Surrogate-model predictions for materials that may not exist.

ML-r2SCAN gives In4Mg7Ti4Zr2 [P4/mmm, no. 123] (remark: probably metallic, and in good metals electrons carry most of the heat) a κ_min of 0.826 W m-1 K-1.

ML-r2SCAN predicts that LaRhIrNi2 [P4/nmm] (remark: probably metallic, and in good metals electrons carry most of the heat) has a κ_min of 0.810 W m-1 K-1.

ML-r2SCAN gives NaIrO4 [P-1] a κ_min of 0.821 W m-1 K-1.

ML-r2SCAN gives Sr2Zn4InGaN4 [Pm] (remark: probably metallic, and in good metals electrons carry most of the heat) a κ_min of 0.93 W m-1 K-1.

ML-r2SCAN predicts that Sr2NiIr4Ge3 [P-4m2] (remark: probably metallic, and in good metals electrons carry most of the heat) has a κ_min of 0.711 W m-1 K-1.

ML-r²SCAN+rVV10 gives Au6In2Mn2PtTe2 [C2/m, no. 12] (remark: probably metallic, and in good metals electrons carry most of the heat) a κ_min of 0.408 W m-1 K-1.

ML-r²SCAN+U predicts that CaYBiFeO6 [Pc] has a κ_min of 1.27 W m-1 K-1.

ML-r2SCAN predicts that Cr5Ge2Mo [P-4m2, no. 115] (remark: probably metallic, and in good metals electrons carry most of the heat) has a κ_min of 1.38 W m-1 K-1.

ML-r²SCAN+rVV10 predicts that La4Se5Sr [I4/mmm, no. 139] (remark: probably metallic, and in good metals electrons carry most of the heat) has a κ_min of 0.547 W m-1 K-1.

ML-r2SCAN predicts that In2Lu2S [R-3m, no. 166] (remark: probably metallic, and in good metals electrons carry most of the heat) has a κ_min of 0.466 W m-1 K-1.

ML-r²SCAN+U gives CoNb2O8Ti [P4/nnc, no. 126] a κ_min of 1.82 W m-1 K-1.

ML-r2SCAN gives ordered Ba0.5Sr0.5Pd5 [Pmmm, no. 47] (remark: probably metallic, and in good metals electrons carry most of the heat) a κ_min of 0.681 W m-1 K-1.

ML-r2SCAN gives Hf2Zr2C3 [C2/m] (remark: probably metallic, and in good metals electrons carry most of the heat) a κ_min of 1.30 W m-1 K-1.

ML-r2SCAN gives KLa42Sm21 [C2/m, no. 12] (remark: probably metallic, and in good metals electrons carry most of the heat) a κ_min of 0.288 W m-1 K-1.

ML-r2SCAN predicts that KAgWO4 [Pnma] has a κ_min of 0.534 W m-1 K-1.

ML-r2SCAN gives Zr12NiC2Se3S3 [C2/m] (remark: probably metallic, and in good metals electrons carry most of the heat) a κ_min of 0.98 W m-1 K-1.